Estimates from a network trained on simulations (not calculations):

[ML-r²SCAN] Nb3Ir2Pt (I4/mmm): ħω_p = 6.5 eV
[ML-r²SCAN] MgFeCo3Cu2NiSn2 (P3m1): direction-averaged coefficient of linear thermal expansion (CLTE) at 300 K = 16 10⁻⁶/K
[ML-r²SCAN] GdAl(BO3)2 (P-1): high-frequency dielectric constant = 3.3
[ML-r²SCAN] Hf3W gate on amorphous ZrO2 (remark: a learned potential made the glass): work of separation with slabs frozen at the interface geometry = 4.3 J m⁻²